Surrogate-model predictions

estimated r2SCAN+rVV10 run on orthorhombic Ti3B4(001)/hexagonal MoS2(0001) junction (remark: this method failed a lab check: work of separation) finished: work of separation = 1.5 J/m²